Surrogate-model predictions for possibly hypothetical materials.

Task: estimate the ML-r2SCAN with HSE06 band edges result for a Na vacancy (V_Na) in Na6Be2O5 in P4_2/mnm, #136 (remark: further charges may be stable).
Answer: (0/−1) thermodynamic transition level above the valence band edge 1.56 eV

Task: estimate the ML-HSE result for N substituting for Se (N_Se) in Mg2Zn3SeS4 in I-4m2, #119 (remark: further charges may be stable).
Answer: (0/−1) thermodynamic transition level above the valence band edge 0.77 eV